Estimates, from a fitted model

# ML-estimated Debye temperature Θ_D [K]; ML-estimated melting point [K]
cubic Nb₀.₉₅Zr₀.₀₅ (Im3̄m): 266, 2568
Ba₂AgS₂O₆F₆: 256, 824
Ti₃InPN: 470, 1976
Ni₁₃Eu: 396, 1674
orthorhombic BaAl₃B₆ (Cmcm): 715, 1996
ZrNb₂V: 235, 1830
Cs₃Se₁₁V₂: 137, 870
Ba₂Os₂O₇: 320, 1666
Cr0.95Ru0.05: 597, 2035
Au₀.₂₈Pd₀.₇₂Te₂: 196, 958
G-phase Al₁₆Ni₇Ti₆: 546, 1623
SrCo₂Ge₉: 329, 1006
Li0.88Nb3N3.2O0.8: 464, 2206
TmP: 345, 2935
Zr6Mn3Cu27Kr2: 317, 1260
SnNiS₂: 277, 1082
cubic Pr₄FeIr (F4̄3m): 163, 994
hexagonal BaCo₂Mg₉ (P6/mmm): 319, 891
Li₂Te₀.₈W₁.₂O₇: 441, 1225
Hf₀.₁₃Ta₀.₈₇: 241, 2905
Nd3Zn2B2N3: 369, 1707
Au0.1Pt0.9Te2: 198, 1267
Nb₀.₁₆V₀.₈₄: 344, 1975
Ti₂.₈In₂Sn₀.₂: 306, 1537
Mg₃Ru₄PbO₁₂: 491, 1509
Bi₃Pt: 138, 811
Sr₃RuO₆: 372, 1893
Tb₂Fe₂Ge₂C: 340, 1621
Pd₀.₇₈Ir₀.₂₂: 300, 1729
CsSn2As2: 178, 973
Ba₃Sb₂: 158, 1617
AlLi₃: 407, 672